ML estimates for real and hypothetical materials (not first-principles results):

amorphous Bi46Si45Mg9 oxide by ML-r²SCAN+rVV10 (remark: a learned potential made the glass) => Young's modulus 60 GPa
samarium orthoniobate (space group I41/amd) by ML-DD-r²SCANH (remark: 4f levels left out) => estimated band gap 6.90 eV
TeNiBi (space group I4/mmm) by ML-DFT-r2SCAN => plasma frequency 4.52 eV
BaCo2Sn2MoS3 (space group P-1) by ML-r²SCAN+rVV10 => mean lattice thermal conductivity with one isotope of each element at 300 K by the Boltzmann equation in r2SCAN 2.28 W/(m K)
R-3c Al2O3(0001) on R3c Ag3AsSe3(11-20) by ML-r²SCAN+rVV10 with HSE06 band edges => valence offset (film less substrate) -2.62 eV
P42/mnm RuO2(101) deposited on C2/m SrBi2O4(100) by ML-r²SCAN+rVV10 (remark: this method failed a lab check) => work of separation 0.63 J/m²
rhodium containing dissolved molybdenum at 450 kelvin by ML-DFT-r2SCAN => free energy of segregation to grain boundaries -0.17 eV
ScAgSn (space group P-62m), (11-21) surface plane by ML-RPBE => adsorption energy of OOH by RPBE 1.85 eV
AgIn3As2Te2 (space group P-4m2) by ML-DFT-r2SCAN => mean lattice thermal conductivity with one isotope of each element at 300 K by the Boltzmann equation in r2SCAN 2.48 W/(m K)
MgZnS2 (space group I-42d), Li_{Mg} by ML-DFT-HSE06 (remark: further charges may be stable) => transition level above valence band (0/-1) 0.58 eV
Sr3CoGdO6 (space group Ama2) by ML-r²SCAN+U (remark: without LO-TO splitting) => top optical phonon 589 cm-1
amorphous As34Sn7Se59 by ML-r²SCAN+rVV10 (remark: a learned potential made the glass) => formation energy -0.08 eV/atom
strontium monoxide (space group Fm-3m), O_{i} migration, path: the easiest by ML-r²SCAN on a learned potential's paths => migration barrier 0.69 eV
AlNbO3 (space group R-3), (11-20) surface plane by ML-DFT-r2SCAN => ionization energy 4.57 eV
Mg4In2O7 (space group P63/mmc), Vac_{O}⁰, oxygen chemical potential at its upper limit by ML-DFT-r2SCAN => defect formation energy 4.12 eV
amorphous S83Si10Ge7 by ML-r²SCAN+D3 (remark: a learned potential made the glass) => formation energy -0.21 eV/atom